| Formula | Functional | Remark | Unrelaxed work of adhesion [J m-2] |
|---|---|---|---|
| HfSn–a-ZrO2 interface | ML-r²SCAN | a learned potential made the glass | 2.1 |
| NbPt–a-SiO2 interface | ML-r²SCAN | a learned potential made the glass | 1.3 |
| Ta3Co–a-HfSiO4 interface | ML-r²SCAN | a learned potential made the glass | 2.2 |
| crystalline Ta3WN4 on amorphous HfO2 with 4.5 O/nm² between them | ML-r²SCAN | a learned potential made the glass | 4.3 |
| crystalline Zr3Sc–a-Al2O3 interface, with 2 O/nm² at the interface | ML-r²SCAN | a learned potential made the glass | 3.7 |
| crystalline W3Pt on amorphous Al2O3 with 7 O/nm² between them | ML-r²SCAN | a learned potential made the glass | 1.6 |
| crystalline Ru3ZrN4–a-Al2O3 interface, with 4.5 O/nm² at the interface | ML-r²SCAN | a learned potential made the glass | 3.2 |
| Lu3Zn on amorphous HfO2 | ML-r²SCAN | a learned potential made the glass | 4.0 |
| Co3Ni–a-ZrO2 interface | ML-r²SCAN | a learned potential made the glass | 1.9 |
| Co3Sb on amorphous Al2O3 | ML-r²SCAN | a learned potential made the glass | 0.2 |
| largely disordered Pb on amorphous SiO2 | ML-r²SCAN | a learned potential made the glass | 0.1 |
| crystalline Zr3Mo–a-Al2O3 interface | ML-r²SCAN | a learned potential made the glass | 3.8 |
| In3Ru–a-Al2O3 interface, with 2 O/nm² at the interface | ML-r²SCAN | a learned potential made the glass | 1.3 |
| crystalline AlY–a-Al2O3 interface, with 2 O/nm² at the interface | ML-r²SCAN | a learned potential made the glass | 3.0 |
| AlSc–a-Al2O3 interface | ML-r²SCAN | a learned potential made the glass | 2.9 |
| IrNb–a-HfO2 interface | ML-r²SCAN | a learned potential made the glass | 3.3 |